Estimates, from a fitted model

For each compound: ML-estimated forbidden gap [eV]; ML-estimated total thermal conductivity [W/(m K)]; ML-estimated formation enthalpy per atom [eV/at.]; ML-estimated bulk modulus [gigapascals]
Al2Ba3Cl2O5: 5.64 1.85 -3.25 68
Ta3BiZn3O12: 3.40 1.49 -2.45 153
FeCdCu2Se4: 0.84 2.98 -0.39 58
GdI3B: 2.46 0.88 -1.18 21.3
tetragonal Sn0.96Co0.0097Ga0.0003Mo0.03O2 (No. 136): 3.66 53 -1.99 213
Al2Ta11K4Se20F: 0.80 1.20 -1.10 52
FeSrSi2N4: 2.14 6.4 -1.19 146
Ag7P3Se11: 1.72 0.308 -0.17 35.6